| compound | symmetry | functional | bulk modulus −V(∂P/∂V) [GPa] |
|---|---|---|---|
| Sr₃CoScO₆ | R-3c | ML-r2SCAN+U | 130 |
| HfGa₃Fe₂ | Fmm2 | ML-r2SCAN meta-GGA | 121 |
| Hf₂Zr₃Rh₂ | C2/m | ML-r2SCAN meta-GGA | 127 |
| ZrIn₂Au | I4/mmm | ML-r2SCAN meta-GGA | 101 |
| TiCo₇ | Fm-3m | ML-r2SCAN meta-GGA | 193 |
| TiTeO | P3m1 | ML-r2SCAN+rVV10 | 38 |
| Sr₃Ga₂WO₉ | P-3m1 | ML-r2SCAN meta-GGA | 170 |
| PdGe | Pbca | ML-r2SCAN+rVV10 | 134 |